These calculated values have been blurred a little, so none is exact.

In the approximate HSE06 hybrid DFT description of the Ge-N pair (Ge_In–N_O) in bixbyite In2O3 (No. 206), the E_bind for Ge_In^{+1} + N_O^{-1} ⇌ (Ge_In-N_O)^{0} (positive if bound) is 0.62 eV.
The short answer is that the approximate r2SCAN+rVV10 with HSE06 band edges Schottky barrier Φn for Cmcm Zr3AlN (001) on I41/amd ScPO4 (100) (remark: this method failed a lab check: a barrier's change between two metals on one substrate) is about 1.24 eV.
System: Ga_Ge in the film at the a-Ti0.50Ge0.50/Ge interface (sample 1, site 11, neighbors: 8 Ti, 1 Ge); functional: approximate HSE06 with spin–orbit coupling; change in electron Schottky barrier height: -0.02 eV.
For a silicon divacancy (V_Si–V_Si) in 4H-SiC (remark: v_Si–v_Si(-2) can rearrange into a lower defect; v_Si can rearrange into a lower defect), the approximate HSE06 hybrid DFT E_bind for V_Si^{-1} + V_Si^{-1} ⇌ (V_Si-V_Si)^{-2} (positive if bound) is -0.36 eV.
Approximate r2SCAN meta-GGA | crystalline Ir3Pt on amorphous HfSiO4 (remark: a learned potential made the glass) | work of separation W_sep without relaxation | 1.11 J m⁻²
We report the approximate r2SCAN meta-GGA energy of segregation to the interface from within In0.5Ga0.5P for the O-on-As or O-on-P substitutional defect at the interface of In0.5Ga0.5P on (001) GaAs (0.78×10¹⁴ per cm²) as 0.06 eV.
We report the approximate HSE06 with spin–orbit coupling conduction band step from In0.5Ga0.5As to In0.6875Al0.3125As0.5P0.5 for InxGa1−xAs (x = 0.5)/In0.6875Al0.3125As0.5P0.5, coherently strained to (001)-oriented InP as 0.37 eV.
[approximate HSE06 hybrid DFT] The 3D migration energy barrier Em for Ru migration by the interstitial mechanism in AlAs (F-43m, zinc-blende, charge +2) (remark: At the highest saddle the closed shell isn't the lowest electronic state; If the spin changes on the way, to 2 unpaired electrons, the barrier in r2SCAN in the smaller cell could be as low as 2.23 eV; If the spin changes on the way, to 4 unpaired electrons, the barrier in r2SCAN could be as low as 2.14 eV; If the spin changes on the way, to 4 unpaired electrons, the barrier in HSE06 could be as low as 2.14 eV) is about 2.63 eV.
The approximate HSE06 hybrid DFT prediction for the segregation energy relative to bulk silicon of the Si0.5Ge0.5/Si(110) heterojunction with B on an interfacial Ge or Si site (1.19×10¹⁴ per cm²) (remark: the alloy is an ordered stand-in) is -0.3 eV.
Here the valence band step from LaAlO3 to Na2Te for Fm-3m Na2Te (111) on R-3c LaAlO3 (0001) is given by approximate r2SCAN+rVV10 with HSE06 band edges as about 2.6 eV.
The predicted 3D migration energy barrier Em for Ag migration by the interstitial mechanism in SiC (F-43m, 3C, charge +1), using approximate HSE06 hybrid DFT, is about 1.04 eV.
Here the valence band step from AlSb to InP0.6875Sb0.3125 for InP1−xSbx (x = 0.3125)/AlSb, coherently strained to (001)-oriented InAs0.8125Sb0.1875 is given by approximate HSE06 with spin–orbit coupling as 0.01 eV.
Based on approximate HSE06 with spin–orbit coupling, the valence band step from Hg0.4375Zn0.5625Se0.8125Te0.1875 to Cd0.3125Mg0.6875S0.1875Se0.8125 for Cd0.3125Mg0.6875S0.1875Se0.8125/Hg0.4375Zn0.5625Se0.8125Te0.1875, coherently strained to (001)-oriented InP is estimated at -0.87 eV.
